# Neural-network predictions for possibly hypothetical materials

NbVO5 (Cc) by ML-r2SCAN+U+rVV10 (remark: without LO-TO splitting) → top optical phonon 1018 cm⁻¹
CaLaYMg4O8 (P21/c) by ML-r2SCANh (remark: without LO-TO splitting) → top optical phonon 663 cm⁻¹